Output of a DFT surrogate for materials that may not exist

Calculations on a (13-1) slab of monoclinic Zn2V4O9 (#12) with ML-r²SCAN yield a surface formation energy of 1.09 J/m².